Surrogate-model predictions

## trigonal Te(101̄0) with a tetragonal Sn(101) overlayer
ML-r²SCAN+rVV10 results
remark: this method failed a lab check: work of separation
ideal work of separation: 0.51 J m⁻²

## Cmcm YGe(001) on Fm-3m TiC(100)
ML-r²SCAN+rVV10 results
ideal work of separation: 1.73 J m⁻²